Formula, Method, Specific mass [g/cm³]
amorphous Si86La9Mg5 oxynitride with 9% N, an ML model of a learned potential, 2.7
"glassy Te-S-Ge-Si-Ga (26 at.% S, 17 at.% Ge, 11 at.% Si and 9 at.% Ga, balance Te)", an ML model of a learned potential, 4.1
amorphous Sb73La27 oxynitride with 40% N, an ML model of a learned potential, 5.4
amorphous As23Ga11Se66, an ML model of a learned potential, 4.4
"glassy AlSiON (22 at.% Al, 17.3 at.% Si, 47.4 at.% O and 13.4 at.% N)", an ML model of a learned potential, 2.8
"glassy Se-Si (16 at.% Si, balance Se)", an ML model of a learned potential, 3.6
"glassy SiMgON (24.3 at.% Si, 16.9 at.% Mg, 45.9 at.% O and 13 at.% N)", an ML model of a learned potential, 2.7
"glassy S-Se-Ge (34 at.% Se and 22 at.% Ge, balance S)", an ML model of a learned potential, 3.0
"glassy ScLaTiON (29.8 at.% Sc, 6.9 at.% La, 6.5 at.% Ti, 34.1 at.% O and 22.7 at.% N)", an ML model of a learned potential, 4.5
glassy silicon yttrium strontium oxide (Si0.45Y0.29Sr0.26O1.595), an ML model of a learned potential, 3.8
glassy yttrium aluminum tantalum oxide (Y0.43Al0.38Ta0.19O1.69), an ML model of a learned potential, 5.2
"glassy LaTaON (40.9 at.% La, 2.6 at.% Ta, 33.9 at.% O and 22.6 at.% N)", an ML model of a learned potential, 5.8
"glassy GaSrTiON (22.6 at.% Ga, 10.2 at.% Sr, 9.8 at.% Ti, 44.8 at.% O and 12.6 at.% N)", an ML model of a learned potential, 4.3
amorphous Se59Al37Sr4 oxynitride with 40% N, an ML model of a learned potential, 3.8
"glassy S-Ge (28 at.% Ge, balance S)", an ML model of a learned potential, 2.3
amorphous As83Y17 oxynitride with 35% N, an ML model of a learned potential, 4.4
"glassy S-Bi-Te (32 at.% Bi and 22 at.% Te, balance S)", an ML model of a learned potential, 4.8
"glassy Se-Si-Te-Sb (22 at.% Si, 14 at.% Te and 13 at.% Sb, balance Se)", an ML model of a learned potential, 4.0
a-(SiO2)0.92(Al2O3)0.07(TiO2)0.011, an ML model of a learned potential, 2.2
"glassy S-Ge-Se-Ga (29 at.% Ge, 16 at.% Se and 13 at.% Ga, balance S)", an ML model of a learned potential, 3.7
"glassy Se-Ga-S-As (15 at.% Ga, 14 at.% S and 6 at.% As, balance Se)", an ML model of a learned potential, 4.0
"glassy Ge-Te-As (35 at.% Te and 21 at.% As, balance Ge)", an ML model of a learned potential, 5.2
glassy silicon scandium oxide (Si0.77Sc0.23O1.885), an ML model of a learned potential, 2.4
glassy silicon aluminum magnesium oxide (Si0.52Al0.25Mg0.23O1.645), an ML model of a learned potential, 2.5
"glassy SiSrMgON (29 at.% Si, 6 at.% Sr, 2.6 at.% Mg, 53.6 at.% O and 8.7 at.% N)", an ML model of a learned potential, 2.8
"glassy Se-Si-Ge-Te (32 at.% Si, 18 at.% Ge and 17 at.% Te, balance Se)", an ML model of a learned potential, 3.9
"glassy Te-As-Sb-Si (39 at.% As, 10 at.% Sb and 9 at.% Si, balance Te)", an ML model of a learned potential, 5.1
"glassy Si-Se-As (41 at.% Se and 17 at.% As, balance Si)", an ML model of a learned potential, 3.4
amorphous Si58Ta20Al17Ti5 oxynitride with 25% N, an ML model of a learned potential, 3.7
glassy germanium tantalum aluminum oxide (Ge0.61Ta0.2Al0.19O2.005), an ML model of a learned potential, 4.0
amorphous Si57Mg29Ta14 oxide, an ML model of a learned potential, 3.3
amorphous As58Se20Si22, an ML model of a learned potential, 3.9